Calculated results with some random noise added

Task: estimate the approximate HSE06 result for the N-on-O substitution and one Sc atom in place of a host Hf atom on neighbouring sites in monoclinic HfO2 in P21/c (remark: the host may rearrange around N_O(+3)).
Answer: stabilization energy of the pair in N_O(+3) + Sc_Hf(-1) → N_O–Sc_Hf(+2) 1.87 eV